Approximate values: calculated results with some random noise added.

What does approximate r2SCAN with HSE06 band edges give for the hole barrier of the Tm/AlN(000-1) contact (remark: this method failed its lab check; 4f levels left out)? about 4.11 eV.
Approximate r2SCAN with HSE06 band edges hole barrier for the C<sub>49</sub>-TiSi<sub>2</sub>/Cd<sub>2</sub>SeTe(001) contact (remark: this method failed a lab check: a barrier's change between two contacts on one III–V crystal; this method failed a lab check: a barrier's change between two nitrides or other such compounds on Si or Ge): 1.97 eV.
For the hole barrier of Fm-3m NiSi2(111) on Pnma SrIn2O4(100) (remark: this method failed a lab check: a barrier's change between two metals on one substrate), approximate r2SCAN+rVV10 with HSE06 band edges yields 3.03 eV.
Based on approximate r2SCAN with HSE06 band edges, the hole barrier for Ta<sub>3</sub>Mg/ZrO<sub>2</sub> (remark: a learned potential made the glass; doubtful) is estimated at 4.55 eV.
Entry for the Rh<sub>2</sub>P/AlAs(001) contact (remark: this method failed its lab check): approximate r2SCAN with HSE06 band edges hole barrier = 0.9 eV.
This section concerns the HfSi/ZnO(000-1) contact (remark: this method failed its lab check), whose hole barrier in approximate r2SCAN with HSE06 band edges is about 2.32 eV.
If you need the hole barrier for Nb<sub>3</sub>W/HfO<sub>2</sub> (remark: a learned potential made the glass; doubtful), approximate r2SCAN with HSE06 band edges gives about 5.0 eV.
For CdAs<sub>2</sub>(110) covered by MoP(0001) (remark: this method failed a lab check: a barrier's change between two metals on one substrate), the hole barrier expected from approximate r2SCAN+rVV10 with HSE06 band edges is 0.3 eV.
With approximate r2SCAN+rVV10 with HSE06 band edges, the hole barrier for Al<sub>4</sub>C<sub>3</sub>(0001) covered by ScPd<sub>3</sub>(111) (remark: this method failed a lab check: a barrier's change between two metals on one substrate) is 0.81 eV.
At the approximate r2SCAN with HSE06 band edges level, the hole barrier for TaSi2 on Si(111), with segregated Pt (remark: this method failed its lab check) is 0.71 eV.
Here the hole barrier for Cu<sub>2</sub>GeS<sub>3</sub>(010) covered by PdCoO<sub>2</sub>(0001) (remark: this method failed a lab check: a barrier's change between two metals on one substrate) is given by approximate r2SCAN+rVV10 with HSE06 band edges as about 0.85 eV.
[approximate r2SCAN with HSE06 band edges] The hole barrier for ScNi2Ga on β-Ga2O3(100) (remark: this method failed its lab check) is about 4.2 eV.
